compound	space group	method	result
RuRh4ZnGa2	P4/mmm	ML-r2SCAN	imaginary part of the interband dielectric function at 0.75 eV 41
Lu6AgBi3O14	Pm-3, no. 200	ML-r2SCAN	B 112 GPa
Zr2AuRh	P4/mmm, no. 123	ML-r2SCAN	maximum ρλ over the transport axes 11 ×10⁻¹⁶ Ω m²
BaRh2Sb2	I4/mmm, no. 139	ML-r2SCAN	imaginary part of the interband dielectric function at 1.25 eV 15
RbPN2	C2/c, no. 15	ML-r2SCAN	predicted direct gap Eg,dir with spin-orbit coupling included 4.2 eV
MnGeSb2	P-3m1, no. 164	ML-r2SCAN	imaginary part of the interband dielectric function at 3 eV 17
Ba3SnSe2O9	C2	ML-r²SCAN+U and PBEsol+U	optical polarizability 30 Å³ per formula unit
ordered CaHf0.5Zr0.5O3	R3, no. 146	ML-r2SCAN	m*_pol (electron) 4.0 m_e